Estimates, from a fitted model

# ML-estimated c-axis lattice constant [angstroms]; ML-estimated volume per atom V₀ [Å³ per atom]
LiAlSnO4 (R-3), 10.86 10.47
Ca0.23Cd0.77O3Ti (P4mm), 8.30 11.32
Sn3Pd8 (R3), 8.75 15.90
HoAl10V2 (I4/mmm), 9.50 16.28
Ca2AlFePO3 (P4/nmm), 13.22 13.14
LiMoOKO4Cl (P4/nmm), 7.76 16.76
Sr3Tb2O5Br2 (I4/mmm), 20.35 19.27
Dy2Fe7Al3 (P6/mmm), 4.778 15.05